Estimates for ideal, clean interfaces

AlO2H (100) [Pnma]/SrZrO3 (100) [Pm-3m] junction
functional: ML-r²SCAN+rVV10
W_sep: 0.93 J m-2